Machine-learning estimates, not calculations

{"compound": "rutile RuO2(101)/orthorhombic BaI2(001) junction", "method": "ML-estimated r2SCAN+rVV10", "remark": "this method failed a lab check: work of separation", "work of interfacial separation [J/m^2]": 0.69}
{"compound": "K(110) on top of VSi2(0001) (C40 structure)", "method": "ML-estimated r2SCAN+rVV10", "remark": "this method has passed no lab check, and failed one on pairs that react", "work of separation (WoS) [J/m^2]": 0.81}
{"compound": "R-3m CuAlO2(01-12) on F-43m InP(100)", "method": "ML-estimated r2SCAN+rVV10", "work of interfacial separation [J/m^2]": 0.81}
{"compound": "monoclinic NbSb2(20-1)/hexagonal TaB2(10-11) junction", "method": "ML-estimated r2SCAN+rVV10", "work of interfacial separation [J/m^2]": 1.61}
{"compound": "I4/mmm VNi3(101) on Cmcm Ta3N5(001)", "method": "ML-estimated r2SCAN+rVV10", "remark": "this method failed a lab check: work of separation", "work of interfacial separation [J/m^2]": 3.64}
{"compound": "hexagonal BeO(11-20)/tetragonal AgGaS2(101) junction", "method": "ML-estimated r2SCAN+rVV10", "work of interfacial separation [J/m^2]": 0.37}
{"compound": "hexagonal MnAs(10-10)/cubic Si(110) junction", "method": "ML-estimated r2SCAN+rVV10", "remark": "this method failed a lab check: work of separation", "work of interfacial separation [J/m^2]": 2.29}
{"compound": "L12 Ni3Si(100)/tetragonal Mo2B(001) junction", "method": "ML-estimated r2SCAN+rVV10", "work of interfacial separation [J/m^2]": 5.81}
{"compound": "trigonal Ni2In3(0001)/bcc Nb(110) junction", "method": "ML-estimated r2SCAN+rVV10", "work of interfacial separation [J/m^2]": 2.91}
{"compound": "orthorhombic Ca2SiO4(100)/rhombohedral KDyS2(10-14) junction", "method": "ML-estimated r2SCAN+rVV10", "work of interfacial separation [J/m^2]": 0.85}
{"compound": "L10 MnPt(101)/tetragonal MoO2(100) junction", "method": "ML-estimated r2SCAN+rVV10", "work of interfacial separation [J/m^2]": 1.62}
{"compound": "cubic Nb3Ge(100)/cubic V3Sb(111) junction", "method": "ML-estimated r2SCAN+rVV10", "work of interfacial separation [J/m^2]": 4.45}